Estimates, from a fitted model

Columns: ML-estimated direct gap E_g^d [electron-volts]; ML-estimated thermal conductivity [W m⁻¹ K⁻¹]; ML-estimated formation enthalpy per atom [eV/atom]
Cu2HgSiSe4: 1.26 1.0 -0.37
Mn3H4C4As2O10 (P-1): 3.76 2.1 -1.23
BiAg3S3: 1.70 0.28 -0.21
Cl3O: 3.54 1.5 -0.15
Bi2K4O5: 3.35 1.3 -1.50
SrTmCu0.99Ag0.01Se3: 2.30 1.3 -1.73
Ge0.81In0.19S: 1.88 1.1 -0.40
SnS0.1O0.9: 2.25 2.6 -1.35